Estimates, from a fitted model

For each compound: ML-estimated static dielectric constant; ML-estimated melting point [K]; ML-estimated shear modulus [GPa]; ML-estimated mean atomic volume [Å³/atom]
Ca$_2$CuGe$_2$O$_7$ is 11.5, 1600, 27.0, 13.6
Sr$_2$Tm$_2$O$_5$ is 16.5, 2400, 62, 15.3
KNbO$_{2.97}$H$_{0.03}$ is 190, 1700, 72, 12.9
K$_3$La$_2$Cl$_9$ is 7.6, 910, 10.5, 29
Sr5Ta2.05Nb1.95O15 is 35.1, 2100, 66, 13.4
YbGaO$_3$ is 17.9, 2200, 86, 11.2
Al$_{0.9866}$I$_{0.0993}$Ta$_{0.8941}$Cr$_{0.02}$O$_4$ is 16.6, 1900, 95, 11.2
NaGaW$_2$O$_8$ is 11.7, 1300, 39.9, 12.1
Ba$_5$Ta$_{3.53}$Nb$_{0.47}$O$_{15}$ is 29.4, 2000, 62, 14.3
Na$_2$SiHgTeO$_6$ is 9.2, 1000, 24.7, 14.2
Im$\bar{3}$ SrTi$_4$(NiO$_4$)$_3$ is 64, 1900, 107, 10.2
BaAg$_2$Mg(PS$_4$)$_2$ is 10.4, 1100, 19.2, 22
Ba2In0.96Cr0.04NbLa0.036O6.054 is 31.1, 2300, 83, 14.2
CoBr3 is 5.8, 500, 8.9, 26
CaW0.97Mo0.03O4 is 10.6, 1700, 37.0, 12.9
Eu$_2$MnNiO$_6$ is 18.9, 1800, 74, 11.1
CuBa(SO$_4$)$_2$ is 7.9, 1100, 26.2, 13.0
CaZr(GeO$_3$)$_3$ is 10.7, 1800, 44.3, 13.5
MgTiF$_6$ is 5.8, 1200, 40.0, 13.9
KH$_5$P$_2$O$_8$ is 5.3, 630, 14.6, 11.2
InCu$_2$IO$_3$ is 9.9, 1300, 24.9, 16.1
Ba3(CoO3)2 is 15.2, 1600, 40.9, 15.6
P$\bar{4}$2$_1$m Sr$_2$PdSi$_2$O$_7$ is 7.7, 1700, 44.4, 14.1
Ce$_{0.2}$Nd$_{0.8}$O$_{1.9}$ is 18.3, 2400, 67, 14.8